ML estimates for materials that may not exist (not simulated directly).

Within ML-DFT (r2SCAN), a-Si0.51La0.49O1.55N0.13 (remark: a learned potential made the glass) is found to have an estimated gap with tail states of 3.92 eV.
Within ML-HSE06 with spin–orbit coupling, a GaAs0.125Sb0.875/Al0.125Ga0.875As heterostructure, strained to Al0.75Ga0.25As (001) (remark: this method failed a lab check) is found to have a hole barrier from the first layer into the second of 1.11 eV.
Within ML-r²SCAN+rVV10 with HSE06 band edges, Fm-3m Pt(100) on Pmmn CrSBr(001) (remark: this method failed a lab check) is found to have an electron barrier of 0.35 eV.
Rb5Tl2PdBr5Cl4 (space group #47) was studied in ML-r²SCAN+rVV10, where its bulk modulus equals 18.4 GPa.
a Ge3SSe2(001) slab (space group #12) was studied in ML-r²SCAN+rVV10, where its surface energy equals 0.22 J/m².
Ba2CuMoO6 (barium copper molybdenum oxide) (space group #123) was studied in ML-DFT (r2SCAN) (remark: without LO-TO splitting), where its highest zone-center phonon equals 735 cm⁻¹.
β-Ga2O3(010) with a TiSi2 overlayer was studied in ML-r²SCAN with HSE06 band edges (remark: this method failed a lab check), where its electron barrier equals 0.17 eV.
Within ML-DFT (r2SCAN), Ba2CoTeO4 (space group #121) is found to have an estimated band gap of 0.68 eV.
Within ML-DFT (r2SCAN), Rb4Na8W3Se15 (rubidium sodium tungsten selenide) (space group #198) is found to have a formation energy of -1.04 eV per atom.
Within ML-r²SCAN with HSE06 band edges, α-Ga2O3(0001) with a Ni4B3 overlayer (remark: this method failed a lab check) is found to have an electron barrier of 0.66 eV.
the Al3Sc(111)/MgWO4(−111) interface was studied in ML-r²SCAN+rVV10 with HSE06 band edges, where its electron barrier equals 0.54 eV.
A neutral vacant strontium site (Va_Sr) in SrNd2Ga2O7 (strontium neodymium gallium oxide) (space group #9) (under strontium-rich conditions) was studied in ML-DFT (r2SCAN), where its formation energy equals 9.55 eV.